Q: What does ML-r²SCAN give for amorphous SiO2/HfO2 with an oxide layer of 75% Pm and 25% Nd (remark: a learned potential made the glass; this method failed a lab check; the HfO2 is largely crystalline)?
A: The shift in threshold voltage is -0.561 V.

Q: What does ML-r²SCAN give for the Bi_Ta + Ta_Bi antisite pair in TaBiRa<sub>2</sub>O<sub>6</sub> in C2/m (charge: 0)?
A: The close anti-site pair energy is 0.98 eV.

Q: What does ML-r²SCAN give for Zn<sub>2</sub>BaRb<sub>6</sub>H<sub>12</sub> in C2?
A: The formation energy per atom is -0.29 eV atom⁻¹.

Q: What does ML-r²SCAN+rVV10 give for SnAl<sub>2</sub>S in I-42d (remark: without LO-TO splitting)?
A: The highest optical phonon frequency at Γ is 396 cm^-1.

Task: estimate the ML-r²SCAN result for Bi<sub>2</sub>Lu<sub>8</sub>Dy<sub>3</sub>S<sub>3</sub> in P-6m2.
Answer: plasma frequency 1.94 eV

Q: What does ML-r²SCAN+rVV10 give for K(110)/LaAlO<sub>3</sub>(11−20) (remark: this method failed a lab check)?
A: The work of separation is 0.48 J m⁻².

Task: estimate the ML-r²SCAN+rVV10 result for the Y<sub>2</sub>BaO<sub>2</sub>(103) surface in I4/mmm.
Answer: work function 2.75 eV

Task: estimate the ML-r²SCAN result for Zn<sub>3</sub>CaSb<sub>4</sub>S<sub>8</sub>Br<sub>4</sub> in C2/c (remark: without LO-TO splitting).
Answer: highest optical phonon frequency at Γ 367 cm^-1

Task: estimate the ML-r²SCAN+rVV10 result for La<sub>0.57</sub>Si<sub>0.3</sub>Hf<sub>0.13</sub>O<sub>x</sub> glass (remark: a learned potential made the glass).
Answer: mass per unit volume 5.73 g/cm^3

Q: What does ML-r²SCAN+rVV10 give for CdAu2Se4 in I-42m (remark: without LO-TO splitting)?
A: The highest optical phonon frequency at Γ is 220 cm^-1.

Q: What does ML-r²SCAN give for Bi<sub>2</sub>LaO<sub>4</sub>Br in P4/mmm?
A: The ε<sub>elec</sub> from r2SCAN is 5.46.

Q: What does ML-r²SCAN give for the (103) surface of ZnPd2PbP4 in I-42m?
A: The surface energy per unit area is 0.58 J m⁻².

Q: What does ML-HSE06 give for a missing Se atom (V<sub>Se</sub>) in Bi<sub>2</sub>GeSe<sub>4</sub> in R-3m (remark: further charges may be stable)?
A: The (0/+) charge transition level above the VBM is 0.80 eV.

Task: estimate the ML-HSE06 result for ThAg<sub>2</sub>Tl<sub>2</sub>S<sub>4</sub> in Fddd.
Answer: predicted bandgap 2.07 eV

Q: What does ML-r²SCAN give for NbPt2 on GaAs(110)?
A: The interfacial energy is 1.02 J m⁻².

Task: estimate the ML-r²SCAN with hybrid band edges result for a-Y<sub>0.6</sub>Hf<sub>0.4</sub>O<sub>1.7</sub> deposited on 4H-SiC (remark: a learned potential made the glass; this method failed a lab check).
Answer: ΔE<sub>c</sub> (barrier for electrons) 0.36 eV